Surrogate-model predictions

| formula | symmetry | case | functional | remark | result |
|---|---|---|---|---|---|
| monoclinic ZrO2 | - | complex of a Cl interstitial and a Ni atom at an interstitial site | ML-HSE06 | - | energy lowering upon pairing, Cl_i(-1) + Ni_i(-1) → Cl_i–Ni_i(-2) 0.38 eV |
| B1 MgO | - | N interstitial beside Ga substituting for Mg | ML-HSE06 | - | neutral complex dissociation energy 3.63 eV |
| 2H-WSe2 | - | oxygen replacing a selenium atom beside a Cd_W substitution | surrogate HSE06 | - | binding energy (positive if they attract) (Cd_W(-2) + O_Se(0) → Cd_W–O_Se(-2)) 0.49 eV |
| HfO2 | Pca21 | silicon at an oxygen site paired with an O_i interstitial | ML-HSE06 | - | binding energy when E_F lies at the conduction band's bottom 0.25 eV |
| silicon | - | complex of P on the Si sublattice and a single C interstitial at nearest-neighbour separation | ML-estimated HSE06 | - | energy released by the reaction P_Si(+1) + C_i(0) → P_Si–C_i(+1) 0.42 eV |
| NiSi | Pnma | germanium hopping via vacancies, orthorhombic, on Si's site, paired with a vacancy of Si | estimated r2SCAN | - | migration enthalpy 1.63 eV |
| diamond (C) | - | Ge_C-O_i pair | estimated HSE06 | - | binding energy of the pair in charge state 0 0.03 eV |
| hexagonal BN | - | single Ni interstitial directly beside N at a site normally held by B | surrogate HSE06 | shallow levels aren't counted | transition level above valence band (+2/+1) 0.36 eV |
| 3C-SiC | - | In on Si's site next to a vacancy of Si | surrogate HSE06 | - | reaction energy gain for In_Si(0) + v_Si(+1) → In_Si–v_Si(+1) 1 eV |
| bulk 2H-MoS2 | - | Li_Mo-Mg_Mo complex | ML-predicted HSE06 | shallow levels aren't counted | E(-1/-2) − E_VBM 0.8 eV |
| α-quartz SiO2 | P3221 | Lu_Si-H_i pair | surrogate HSE06 | - | equilibrium binding energy at mid-gap 2.16 eV |
| rutile SnO2 | - | As_O substitutional defect adjacent to Si on the Sn sublattice | ML-estimated HSE06 | shallow levels aren't counted | position of the 0/-1 level above the VBM 2.53 eV |
| zinc-blende InP | F-43m | nearest-neighbor pair of interstitial Cr and P in place of one In atom | ML-estimated HSE06 | - | stabilization energy of the pair in P_In(+1) + Cr_i(0) → P_In–Cr_i(+1) 1.1 eV |
| Hf0.5Zr0.5O2 in hafnia's polar orthorhombic form, with Hf and Zr in alternate (001) planes | - | single Al atom replacing Hf paired with a vacancy on the O sublattice at nearest-neighbour distance | ML-predicted HSE06 | - | energy released by the reaction Al_Hf(-1) + v_O(+1) → Al_Hf–v_O(0) 0.72 eV |
| fluorite CeO2 | - | nearest-neighbour pair of one Cl atom in place of a host O atom and one Mg atom in place of a host Ce atom | ML-estimated HSE06 | - | complex binding energy for total charge -1 1.36 eV |
| sapphire (Al2O3) | - | pair made of Ta at the Al position and a vanadium interstitial defect | surrogate hybrid DFT (HSE06) | shallow levels aren't counted | transition level above valence band (+1/0) 5.98 eV |
| YF3 | Pnma | mobile interstitial Ge carrying total charge +2, orthorhombic | ML-estimated r2SCAN | - | migration barrier 1.49 eV |
| wurtzite ZnO | P63mc | single N interstitial next to an empty Zn lattice site | ML-HSE06 | - | pair binding energy (v_Zn(-1) + N_i(+1) → v_Zn–N_i(0)) 3.44 eV |
| diamond-cubic Ge | Fd-3m | Li interstitial and one F atom in an interstitial position on neighbouring sites | estimated HSE06 | - | energy gain upon F_i(-1) + Li_i(+1) → F_i–Li_i(0) 0.55 eV |
| cubic Sc2O3 | Ia-3 | interstitial Cr next to interstitial F | estimated HSE06 | - | neutral-state association energy 3.53 eV |
| monoclinic Ga2O3 | - | interstitial O atom and one Ga atom in an interstitial position on neighbouring sites | estimated HSE06 | - | binding energy with the Fermi level at mid-gap 1.2 eV |
| GeO2 | P42/mnm | substitutional Be on the Ge sublattice diffusing with a Ge vacancy with charge -6, rutile | estimated r2SCAN | - | migration enthalpy 2.2 eV |
| hafnon, HfSiO4 | - | Al on Hf's site next to Mg on Si's site | ML-estimated HSE06 | shallow levels aren't counted | -1/-2 level relative to the VBM 2.09 eV |
| zinc-blende ZnS | - | extra Cl atom between lattice sites paired with the Fe interstitial at nearest-neighbour distance | ML-predicted HSE06 | - | association energy for Cl_i(-1) + Fe_i(0) → Cl_i–Fe_i(-1) 0.38 eV |